Estimates, from a fitted model

# ML-estimated C11 [gigapascals]; ML-estimated Debye θ [K]; ML-estimated average atomic volume [Å³]; ML-estimated formation enthalpy [eV/atom]
InN0.94Ni0.06, 209 377 15.04 -0.09
Mg3AsP, 111 422 21.0 -0.8
FeBa3Sb2O9, 180 357 14.28 -2.4
sodium copper chloride (Na3Cu2Cl7), 30.8 212 22.6 -1.4
Ca3CoRhSe6 (R-3c), 83 225 22.8 -1.3
Al5HO7.84S0.16, 335 813 9.29 -3.2
AgBiZn3Cs2Br12, 25.1 120 33.2 -1.2
ZnN2O6, 46.9 280 12.00 -0.63
SiTe0.2O1.8, 99 424 16.01 -2.8
PdRbF5, 37.5 217 15.97 -1.9
Nb0.57Cr0.43, 319 386 15.54 0.00
GaN2, 386 701 9.41 -0.08
NTiC, 526 869 9.42 -1.0
Ta-Pt compound TaPt, 459 302 16.00 -0.65
scandium sulfide (ScS2) (R-3m), 111 375 20.4 -1.8
Cu2VNbSe4S, 71 229 21.4 -0.71
lead tantalum phosphide (Pb3Ta2P18), 130 297 20.0 -0.22
Ca0.081Mg0.0656Al1.9Fe2.925Cu0.0035Si3O12 (Ia-3d), 302 712 9.59 -2.8
Ca0.096Sr0.024Mn2.43Si3Al1.98Fe0.47O12, 307 727 9.85 -2.9
ErGe2Rh2, 215 310 17.06 -0.9
ThCr2Si2-type Ir2PrSi2, 300 344 16.83 -1.0
Bi4Mo5O18, 157 305 13.72 -1.8
As0.98Sn0.02, 96 260 22.8 0.01
Nb0.87Sb1.92As0.08, 213 336 22.5 -0.34